Rh alloyed with Mn (T = 600 K) by ML-r2SCAN meta-GGA -> free energy of segregation to grain boundaries -0.13 eV